Surrogate-model predictions

crystal, symmetry, case, method, binding energy (positive if they attract) (Te_O(0) + v_O(-2) → Te_O–v_O(-2)) [eV]
o-HfO2, Pca2_1, vacancy-tellurium pair (V(O)–Te(O)), ML-hybrid DFT (HSE06), 1.25